{"formula": "AsGaMn2O6", "sg": "Fmm2", "xc": "ML-r2SCAN", "ΔEf [eV per atom]": -1.81}
{"formula": "In2RaSe5Sr", "sg": "Cmcm", "xc": "ML-r2SCAN", "ΔEf [eV per atom]": -1.44}
{"formula": "PtCo3", "sg": "Pmmm", "xc": "ML-r2SCAN", "ΔEf [eV per atom]": -0.06}
{"formula": "Al24Ca3Ni4Rh8", "sg": "Cmmm", "xc": "ML-r2SCAN", "ΔEf [eV per atom]": -0.75}